Output of a DFT surrogate.

formula  symmetry  method  shear modulus μ [GPa]
tetragonal Pt2Bi2InZr3Y5  P4/mmm  ML-r²SCAN  40.1
Sc4Pt2Au  R-3m  ML-r²SCAN  35.2
triclinic Zr4Ge6O5  P1  ML-r²SCAN  67
monoclinic copper metasilicate  C2/c  ML-r²SCAN+U  48.9
cubic Ir8Cr15B6  Fm-3m  ML-r²SCAN  113
Sr8Pt2Au  C2/m  ML-r²SCAN  9.8
cubic InAlAsPO8  Fd-3  ML-r²SCAN  123
tetragonal AlZn4Ni5  P4/mmm  ML-r²SCAN  65
monoclinic Rh3CoSb4  Pm  ML-r²SCAN  63
KRbNa6In8Te16  Pccm  ML-r²SCAN+rVV10  12.6
tetragonal PuBa2Ge2O8  P4bm  ML-r²SCAN  33.6
Ru2O3  I-4m2  ML-GGA-PBEsol  88